crystal	symmetry	theory	log moment slope with log volume
LaCu4Al8	I4/mmm	ML-r2SCAN	1.70